Machine-learning estimates, not calculations

cobalt disilicide (110)/ditantalum nitride (10-10) / estimated r²SCAN+rVV10 / work of separation W_sep: 3.63 J/m^2
barium oxide (100)/lanthanum copper oxyselenide (102) / estimated r²SCAN+rVV10 / work of separation W_sep: 1.03 J/m^2
Pnma SrCO3(101) on Fm-3m KF(100) / estimated r²SCAN+rVV10 / work of separation W_sep: 0.52 J/m^2
titanium diantimonide (101)/calcium fluoride (111) / estimated r²SCAN+rVV10 (remark: this method failed a lab check: work of separation) / work of separation W_sep: 0.68 J/m^2
AuSn(0001)/palladium(111) / estimated r²SCAN+rVV10 / work of separation W_sep: 2.98 J/m^2
Li-terminated lithium aluminate (101)/tungsten(110) interface / estimated r²SCAN+rVV10 (remark: this method failed a lab check: a work of adhesion's change between two substrates) / work of separation W_sep: 0.92 J/m^2
Ti-terminated titanium silicon carbide (0001)/tantalum(110) interface / estimated r²SCAN+rVV10 (remark: this method has passed no lab check, and failed one on pairs that react) / work of separation W_sep: 4.7 J/m^2
magnesium(0001)/K2Pt(111) / estimated r²SCAN+rVV10 (remark: this method failed a lab check: work of separation) / work of separation W_sep: 0.62 J/m^2
Im-3m Ta(110) on P6/mmm LaZn5(11-21) / estimated r²SCAN+rVV10 / work of separation W_sep: 3.12 J/m^2
corundum-type indium oxide (11−20)/gallium(010) interface / estimated r²SCAN+rVV10 (remark: this method failed a lab check: a work of adhesion's change between two substrates) / work of separation W_sep: 1.65 J/m^2
Cd(0001) on LaScO3(010) (orthorhombic perovskite structure) / estimated r²SCAN+rVV10 (remark: this method failed a lab check: a work of adhesion's change between two substrates) / work of separation W_sep: 1.11 J/m^2
tetragonal molybdenum dioxide (101)/magnesium bismuthate (101) / estimated r²SCAN+rVV10 (remark: this method failed a lab check: work of separation) / work of separation W_sep: 3.98 J/m^2
Ta5B6(010)/tantalum hemicarbide (0001) / estimated r²SCAN+rVV10 / work of separation W_sep: 6.4 J/m^2
P-6m2 NbN(10-11) on P63/mcm Zr5Si3(10-10) / estimated r²SCAN+rVV10 / work of separation W_sep: 3.53 J/m^2
barium hydride bromide (001)/boron phosphate (100) / estimated r²SCAN+rVV10 / work of separation W_sep: 0.24 J/m^2
ZrIr3(111)/pentamolybdenum trisilicide (101) / estimated r²SCAN+rVV10 / work of separation W_sep: 4.94 J/m^2
P6/mmm YbSi2(10-11) on P6/mmm TiB2(0001) / estimated r²SCAN+rVV10 / work of separation W_sep: 3.98 J/m^2
barium peroxide (001)/Gd3NbO7(010) / estimated r²SCAN+rVV10 / work of separation W_sep: 0.75 J/m^2
P-3m1 Co2AlSi2(0001) on Ccce AuSn4(010) / estimated r²SCAN+rVV10 / work of separation W_sep: 1.44 J/m^2
ε-TaN-type tantalum nitride (10−11)/iridium(001) interface / estimated r²SCAN+rVV10 (remark: this method has passed no lab check, and failed one on pairs that react) / work of separation W_sep: 4.35 J/m^2
I4/mmm NbPd3(001) on Fm-3m Na2S(111) / estimated r²SCAN+rVV10 (remark: this method failed a lab check: work of separation) / work of separation W_sep: 0.87 J/m^2
NbIr3(111)/InPS4(100) / estimated r²SCAN+rVV10 (remark: this method failed a lab check: work of separation) / work of separation W_sep: 1.85 J/m^2
tantalum(110)/gallium(III) selenide (010) / estimated r²SCAN+rVV10 (remark: this method failed a lab check: work of separation) / work of separation W_sep: 2.55 J/m^2
sodium(110)/magnesium stannide (111) / estimated r²SCAN+rVV10 (remark: this method failed a lab check: work of separation) / work of separation W_sep: 0.62 J/m^2
P-3m1 Co2AlSi2(11-20) on P21/c Pt5Se4(001) / estimated r²SCAN+rVV10 / work of separation W_sep: 2.33 J/m^2
Y3Ge5(010)/tantalum diarsenide (10-1) / estimated r²SCAN+rVV10 / work of separation W_sep: 1.46 J/m^2
tungsten mononitride (10-12)/NaInSe2(10-14) / estimated r²SCAN+rVV10 (remark: this method failed a lab check: work of separation) / work of separation W_sep: 2.21 J/m^2
Fm-3m Ir(111) on Pmn21 Cu2ZnSiS4(010) / estimated r²SCAN+rVV10 (remark: this method failed a lab check: work of separation) / work of separation W_sep: 1.6 J/m^2
Ti3B4(001)/magnesium silicon arsenide (110) / estimated r²SCAN+rVV10 (remark: this method failed a lab check: work of separation) / work of separation W_sep: 2.2 J/m^2
Co2MnSi(111)/trititanium aluminide (0001) / estimated r²SCAN+rVV10 / work of separation W_sep: 4.65 J/m^2
I4/mmm NbGa3(101) on Fm-3m LaSb(100) / estimated r²SCAN+rVV10 / work of separation W_sep: 1.58 J/m^2
Pd7Se4(010)/rhodium trifluoride (01-12) / estimated r²SCAN+rVV10 (remark: this method failed a lab check: work of separation) / work of separation W_sep: 1.4 J/m^2